| compound | symmetry | case | theory | remark | result |
|---|---|---|---|---|---|
| Fe3CuB | Pm-3m, no. 221 | (110) face | ML-r2SCAN | - | work function Φ 4.11 eV |
| BaSc2Te4 | Pnma | K on Ba's site | ML-HSE06 | further charges may be stable | (0/-) level relative to the valence band maximum 0.01 eV |
| Te0.66Al0.34O1.4N0.287 glass | - | - | ML-r2SCAN | a learned potential made the glass | static dielectric constant 14.9 |
| aluminum | P6_3/mmc, no. 194 | dilute Ga dopant | ML-r2SCAN | - | solution energy relative to the elemental solute 0.36 eV |
| CaHg4Se5 | I-4, no. 82 | (100) face | ML-r2SCAN+rVV10 | - | ionization potential 5.67 eV |
| V2B2O5 | P2_1/c, no. 14 | (010) face | ML-r2SCAN+U | - | specific surface energy 1.00 J m-2 |
| Si0.8Nb0.2O1.3 in contact with 4H-SiC | - | - | ML-r2SCAN with hybrid band edges | a learned potential made the glass; this method failed a lab check | CBO (Si0.8Nb0.2O1.3 minus 4H-SiC) 1.63 eV |
| In0.1875Ga0.8125As0.25Sb0.75–GaAsSb (Sb fraction 0.6875) heterointerface, pseudomorphic on InP(001) | - | - | ML-HSE06 + SOC | this method failed a lab check | electron barrier from In0.1875Ga0.8125As0.25Sb0.75 into GaAs0.3125Sb0.6875 0.04 eV |
| Sr6Zn9FeAg3As13 | P-3m1 | - | ML-r2SCAN | - | G 30.1 GPa |
| film of Ag(111) on NaCl(110) | - | - | ML-r2SCAN+rVV10 with HSE06 band edges | - | barrier height ΦBn 2.84 eV |
| amorphous Se79La21 oxynitride with 29% N | - | - | ML-r2SCAN | a learned potential made the glass | formation energy per atom (ΔEf) -1.55 eV/atom |
| Cr2Mn2O7 | P-1 | - | ML-HSEsol | - | formation energy from the elements -2.05 eV/atom |